ML estimates (not simulated directly):

With ML-r²SCAN+rVV10, we obtain for Mg12BeZn3Sb16 (space group P21) an effective hole mass of 0.6 m_e.

Calculations on trigonal UH₂Cl₂ (space group P-3m1) with ML-r²SCAN+rVV10 yield an effective hole mass of 14 m_e.

Calculations on KSrAlFeF11 (space group P-1) with ML-r²SCAN+U yield an effective hole mass of 15 m_e.

With ML-r2SCAN, we obtain for trigonal BaSm₂Cd₂SeO₉ (space group P3) an effective hole mass of 4 m_e.